Estimates, from a fitted model

# ML-estimated volume modulus [GPa]; ML-estimated thermal conductivity [W/(m K)]; ML-estimated elastic modulus E [gigapascals]
HN3 is 9.3 3.22 15.0
PtNb is 245 45.8 330
Mn2.9Ba0.1V2O8 is 104 2.89 107
K2.96Cs0.04InAs2 is 20.5 1.10 26.7
Sb7PbO12 is 38.6 1.36 57
GeOs2 is 286 8.6 262
AuBi is 67 29.0 46.9
FeBrO is 32.6 6.9 47.4
V3C2 is 274 26.8 397
Fe2Hf0.9Nb0.1 is 172 13.9 212
Tl2Se3 is 22.2 0.54 23.7
SnSO3 is 27.2 2.77 37.5
ZrZnF6 is 13.5 2.67 48.6
RuNa2F6 is 38.4 2.15 47.2
In0.31Ti0.4F3.69 is 21.0 1.77 40.6
Fe3P0.43S0.57 is 149 3.40 161